| Crystal | Symmetry | Case | Functional | Energy required to interchange two atoms on nearby lattice sites [eV] |
|---|---|---|---|---|
| TaMo2C2 | Pbcn, #60 | Ta and C on each other's sites, charge: 0 | ML-r2SCAN | 7.43 |
| YMgPd2 | Fm-3m, #225 | Pd and Y on each other's sites, charge: 0 | ML-r2SCAN | 2.21 |